Approximate values from a learned model (not first-principles results)

When AuBa₈O₂ (space group C2/m, No. 12) is calculated with ML-HSE, the predicted fundamental gap including spin–orbit effects is 0.0 eV.
When Ga₂LaSi₂ (space group I4/mmm, No. 139) is calculated with ML-r²SCAN, the spectral reflectance R(λ) at 633 nm is 63 %.
When Co₂Cu₄In₆Lu (space group P31m, No. 157) is calculated with ML-r²SCAN, the DOS at the Fermi level is 0.40 per eV per atom.
We ran ML-r²SCAN+rVV10 on Pt(111) in contact with La₂SiO₅(100) and found that its interface distance d_int is 2.3 Å.
When Ge₂OS₆Sr₂Zn (space group P4̄2₁m, No. 113) (temp. 300 K) is calculated with ML-r²SCAN, the lattice thermal conductivity is 2.0 W/m·K.
We ran ML-r²SCAN on Al₆La₃Ni₃Rh₃Sr₁₀Zn₆ (space group C2/m, No. 12) and found that its plasmonic quality factor −ε1/ε2 at 633 nm is 0.3.
We ran ML-r²SCAN on Ca2La4Ni3N6 (space group I4mm) and found that its largest principal plasma frequency is 1.8 eV.
When CaRu2Ga2C (space group P4/mmm) is calculated with ML-r²SCAN, the AU is 0.4.